Estimates for ideal, clean interfaces

* Na (100) (Im-3m) deposited on MoSe2 (0001) (P63/mmc): ML-r²SCAN+rVV10 (remark: this method failed a lab check: work of separation) ideal work of separation 0.7 J/m²
* K2PdCl4 (111) (P4/mmm) deposited on TlInSe2 (110) (I4/mcm): ML-r²SCAN+rVV10 ideal work of separation 0.28 J/m²
* NiGe (001) (Pnma) deposited on Fe4N (100) (Pm-3m): ML-r²SCAN+rVV10 ideal work of separation 3.39 J/m²
* AlAs (110) (F-43m) deposited on PtP2 (100) (Pa-3): ML-r²SCAN+rVV10 ideal work of separation 1.7 J/m²
* AgMg (110)/C-terminated Ti3AlC (001): ML-r²SCAN+rVV10 (remark: this method has passed no lab check, and failed one on pairs that react) ideal work of separation 2.02 J/m²
* TaNi3 (100) (Pmmn) deposited on CuGaSe2 (101) (I-42d): ML-r²SCAN+rVV10 (remark: this method failed a lab check: work of separation) ideal work of separation 2.07 J/m²
* CsO (010) (Immm) deposited on In2Ge2O7 (010) (C2/m): ML-r²SCAN+rVV10 ideal work of separation 1.1 J/m²
* Pm-3m BaMoO3(110) on Fd-3m MgCu2(110): ML-r²SCAN+rVV10 ideal work of separation 1.44 J/m²
* CoSi2 (111) (Fm-3m) deposited on Mg (10-10) (P63/mmc): ML-r²SCAN+rVV10 ideal work of separation 2.05 J/m²
* HfSiS (001) (P4/nmm) deposited on MgTiO3 (10-14) (R-3): ML-r²SCAN+rVV10 (remark: this method failed a lab check: work of separation) ideal work of separation 0.39 J/m²
* In (101) (I4/mmm) deposited on TaB (111) (Cmcm): ML-r²SCAN+rVV10 ideal work of separation 2.39 J/m²
* Ti3Al (0001) (P63/mmc) deposited on BaF2 (111) (Fm-3m): ML-r²SCAN+rVV10 (remark: this method failed a lab check: work of separation) ideal work of separation 0.94 J/m²